Surrogate-model predictions

## ferroelectric orthorhombic HfO2, N_O-K_i pair
surrogate HSE06 results
remark: shallow levels aren't counted
thermodynamic +4/+2 level above the valence band: 1.5 eV